These calculated values have been blurred a little, so none is exact

Formula  Symmetry  Case  Method  Remark  Result
monoclinic zirconia  -  complex formed by a Ti-for-Zr substitution and an O interstitial  approximate HSE06  -  binding energy (positive if they attract) (Ti_Zr(0) + O_i(-2) → Ti_Zr–O_i(-2)) 0.43 eV
zinc-blende GaAs  F-43m  B on Ga's site next to a vacancy of Ga  approximate HSE06  B_Ga–v_Ga can rearrange into a lower defect; v_Ga can rearrange into a lower defect  binding energy (positive if they attract) (Fermi level at mid-gap) 0.1 eV
wurtzite AlN  P63mc  Ca on Al's site next to Hf on Al's site  approximate HSE06  -  binding energy (positive if they attract) (Fermi level at the valence band's top) -0.25 eV
MgO  Fm-3m  F on O's site next to interstitial H  approximate HSE06  -  binding energy (positive if they attract) (Fermi level at the conduction band's bottom) 2.02 eV
wurtzite zinc oxide  -  complex formed by a Mg-for-Zn substitution and a Sn-for-Zn substitution  approximate HSE06  -  binding energy (positive if they attract) (Mg_Zn(0) + Sn_Zn(+2) → Mg_Zn–Sn_Zn(+2)) 0.14 eV
alpha-quartz silica  P3₂21  complex formed by a C-for-O substitution and a Zr-for-Si substitution  approximate HSE06  C_O–Zr_Si(-2) has rearranged away from the named sites  binding energy (positive if they attract) (C_O(-2) + Zr_Si(0) → C_O–Zr_Si(-2)) 1.48 eV
diamond cubic Si  Fd-3m  S on Si's site next to interstitial Ni  approximate HSE06  -  binding energy (positive if they attract) (S_Si(+1) + Ni_i(0) → S_Si–Ni_i(+1)) 0.02 eV
zinc blende indium phosphide  F4̄3m  complex formed by a C-for-P substitution and a P vacancy  approximate HSE06  -  binding energy (positive if they attract) (C_P(-1) + v_P(+3) → C_P–v_P(+2)) 1.16 eV
4H-silicon carbide  P6₃mc  complex formed by an Al-for-Si substitution and a B-for-Si substitution  approximate HSE06  -  binding energy (positive if they attract) (Al_Si(-1) + B_Si(0) → Al_Si–B_Si(-1)) 0.42 eV
monoclinic InGaZnO₄ (IGZO)  P2/m  complex formed by a W-for-In substitution and the H interstitial, ordered alloy phase  approximate HSE06  W_In–H_i(+4) may not be converged; W_In(+3) may not be converged  binding energy (positive if they attract) (W_In(+3) + H_i(+1) → W_In–H_i(+4)) -0.86 eV
rhombohedral LaAlO3  R-3c  Ca on La's site next to a vacancy of La  approximate HSE06  Ca_La–v_La(-4) may not be converged  binding energy (positive if they attract) (Ca_La(-1) + v_La(-3) → Ca_La–v_La(-4)) -0.22 eV
alpha-alumina  R3̄c  complex formed by a Hf-for-Al substitution and a Si-for-Al substitution  approximate HSE06  -  binding energy (positive if they attract) (Fermi level at mid-gap) -0.33 eV